Machine-learning estimates, not calculations

L12 NbRh3(110) on a fcc Al(111) substrate by estimated r2SCAN+rVV10 -> ideal work of separation 4.84 J m⁻²